Values estimated by a neural network for materials that may not exist (not calculations).

crystal & space group & system & functional & remark & result \\
\hline
cubic Ir & Fm$\bar{3}$m, no. 225 & dilute Nb dopant & ML-r²SCAN & - & enthalpy of solution from the pure element -2.2 eV \\
Ru3Be17 & Im-3 & - & ML-r²SCAN & - & estimated E$_{g}$ 0.0 eV \\
tetragonal AsNi$_{3}$ & I$\bar{4}$, no. 82 & neutral Ni vacancy defect ($\mathrm{Vac_{Ni}}$), under nickel-rich conditions & ML-r²SCAN & - & defect formation energy 0.3 eV \\
crystalline Sc3VN4 on amorphous Al2O3 with 7 O/nm² between them & - & - & ML-r²SCAN & a learned potential made the glass; this method failed a lab check & Φ$_{m}$,eff 4.5 eV \\